We used a machine-learned model to estimate what the named method would give for every value below; these are not calculations or measurements. Some random noise has been added.

The short answer is that the estimated r2SCAN segregation energy (final minus initial energy as the dopant leaves the semiconductor interior for the best interface site) for an interstitial iron atom located at the Si(111)/V₃Ge boundary (remark: an idealized interface) is -2.7 eV.
Estimated interface segregation energy (referenced to the dopant inside the semiconductor, negative if the best interface site attracts it) for antimony on the Si sublattice at the buried interface of Pd-covered Si(111) (remark: an idealized interface) (estimated r2SCAN): -1.05 eV.
If you need the interfacial dopant segregation energy for gallium occupying one Si site in the interfacial region of Ni₅Ga₃/Si(001) (remark: an idealized interface), estimated r2SCAN gives -0.9 eV.
Method: estimated r2SCAN; property: segregation energy (dopant energy at the best interface site minus that inside the semiconductor); structure: tellurium on the Si sublattice at the SiGe(110) face beneath a layer of IrSi (remark: an idealized interface); value: -1.9 eV.
In this work, the interfacial dopant segregation energy for the Mo_i defect at the interface of Ge(110) with an overlayer of Ti (hcp) (remark: an idealized interface) at the estimated r2SCAN level is -2.8 eV.
Estimated r2SCAN minimum segregation energy (interface minus semiconductor interior, at the most favourable site) for an extra oxygen atom between lattice sites sitting between the BaSi film and the Si(001) surface (remark: an idealized interface): about -1.87 eV.
For aluminum at an interstitial site placed at the Mg (hcp)-on-Si(110) interface (remark: an idealized interface), we find the estimated r2SCAN segregation energy per dopant atom to be about -1.83 eV.
The value we adopt for the estimated r2SCAN interfacial dopant segregation energy of the ZrGe (FeB type)/SiGe(110) interface with the N_Si substitutional defect (remark: an idealized interface) is about -2.7 eV.
In estimated r2SCAN, the solute segregation energy (energy with the dopant at its preferred interface site less that with it in the semiconductor) associated with interstitial copper at the boundary between Si(001) and a film of a-Y₀.₈Sr₀.₂O₁.₄ (remark: an idealized interface; a learned potential made the glass) is 0.0 eV.
The predicted segregation energy (dopant energy at the best interface site minus that inside the semiconductor) for a single titanium interstitial at the interface that SiGe(001) forms with Sn (white tin) (remark: an idealized interface), using estimated r2SCAN, is -0.48 eV.
Modelling a single iron interstitial at the interface of SiGe(001) with an overlayer of Pd (remark: an idealized interface) with estimated r2SCAN, one finds that the segregation energy (negative when the best interface site is more stable than a site inside the semiconductor) is -1.40 eV.
As for an interstitial scandium atom at the interface that Si(001) forms with Y (hcp) (remark: an idealized interface), the segregation energy (negative when the best interface site is more stable than a site inside the semiconductor) with estimated r2SCAN comes out at -1.8 eV.
Checked the estimated r2SCAN interface segregation energy (lowest-energy interface site minus semiconductor bulk site) for substitutional selenium at the interface of Si(111) with an overlayer of CuGa₂ (remark: an idealized interface) and got about -2.1 eV.
When an extra hydrogen atom between lattice sites at the interface that Ge(110) forms with YSi (remark: an idealized interface) is treated with estimated r2SCAN, the interface segregation energy (lowest-energy interface site minus semiconductor bulk site) is -1.51 eV.
